ML-r²SCAN, quasi-harmonic to first order predicts that ScHf3N4 in No. 166 has a r²SCAN orientation-averaged coefficient of linear thermal expansion at 300 K of 6.7 ppm/°C.
ML-r²SCAN, quasi-harmonic to first order predicts that TlZnBO3 in No. 2 has a r²SCAN orientation-averaged coefficient of linear thermal expansion at 300 K of 14.6 ppm/°C.
ML-r²SCAN, quasi-harmonic to first order predicts that Zr2Sc15MoN12 in No. 164 has a r²SCAN orientation-averaged coefficient of linear thermal expansion at 300 K of 7.0 ppm/°C.
ML-DFT (r2SCAN) predicts that NaZnAlS3 in No. 9 has an orientation-averaged linear expansion coefficient α(300 K) of 10.2 ppm/°C.
ML-r²SCAN, quasi-harmonic to first order gives Po2Te3 in No. 9 a r²SCAN orientation-averaged coefficient of linear thermal expansion at 300 K of 17.8 ppm/°C.
ML-r²SCAN, quasi-harmonic to first order gives Y3AgTe5 in Cmcm a r²SCAN orientation-averaged coefficient of linear thermal expansion at 300 K of 14.1 ppm/°C.
ML-r²SCAN, quasi-harmonic to first order predicts that Zr6Si in No. 139 has a r²SCAN orientation-averaged coefficient of linear thermal expansion at 300 K of 7.8 ppm/°C.
ML-DFT (r2SCAN) gives Zn3CdO4 in No. 31 an orientation-averaged linear expansion coefficient α(300 K) of 4.2 ppm/°C.
ML-r²SCAN, quasi-harmonic to first order predicts that Ta3In12Cu3Sn2Rh18 in No. 35 has a r²SCAN orientation-averaged coefficient of linear thermal expansion at 300 K of 10.5 ppm/°C.
ML-r²SCAN, quasi-harmonic to first order predicts that La3In5NiPd5 in P321 has a r²SCAN orientation-averaged coefficient of linear thermal expansion at 300 K of 13.3 ppm/°C.
ML-r²SCAN+rVV10, quasi-harmonic to first order predicts that Hf4Ta3B3Te25 in P-4m2 has a r²SCAN orientation-averaged coefficient of linear thermal expansion at 300 K of 11.6 ppm/°C.
ML-DFT (r2SCAN) predicts that ZrMn2V3InC2 in No. 65 has an orientation-averaged linear expansion coefficient α(300 K) of 8.2 ppm/°C.